Machine-learning estimates, not calculations

Cr₃C(001) on top of YGe(001)
functional: ML-predicted r2SCAN+rVV10
work of separation: 3.4 J m-2

P4/mmm TiAl(101) on P4/mmm NbRu(101)
functional: ML-predicted r2SCAN+rVV10
work of separation: 4.2 J m-2

CoGe₂(110) on top of RbSmO₂(0001)
functional: ML-predicted r2SCAN+rVV10
remark: this method failed a lab check: work of separation
work of separation: 0.6 J m-2

rock salt-type HfN(001) covered by Re(0001)
functional: ML-predicted r2SCAN+rVV10
remark: this method has passed no lab check, and failed one on pairs that react
work of separation: 3.5 J m-2

ScGe(010) on top of TbHg(110)
functional: ML-predicted r2SCAN+rVV10
work of separation: 1.9 J m-2

Fm-3m ScB12(100) on Fd-3m ScNi2(100)
functional: ML-predicted r2SCAN+rVV10
work of separation: 4.2 J m-2

Hf₅Ge₃(101̄0) on top of NdGaO₃(100)
functional: ML-predicted r2SCAN+rVV10
remark: this method failed a lab check: work of separation
work of separation: 3.1 J m-2

LaBO₃(101) on top of LaYO₃(001)
functional: ML-predicted r2SCAN+rVV10
work of separation: 1.2 J m-2

ZrAl₃(001) on top of Ru₂B₃(101̄2)
functional: ML-predicted r2SCAN+rVV10
work of separation: 4.2 J m-2

Fm-3m Au(110) on Pnma SrH2(001)
functional: ML-predicted r2SCAN+rVV10
remark: this method failed a lab check: work of separation
work of separation: 1.4 J m-2

Cu(111) on top of GdAlO₃(110)
functional: ML-predicted r2SCAN+rVV10
remark: this method failed a lab check: work of separation
work of separation: 1 J m-2

Ni₂In₃(011̄1) on top of TaC(100)
functional: ML-predicted r2SCAN+rVV10
work of separation: 2.2 J m-2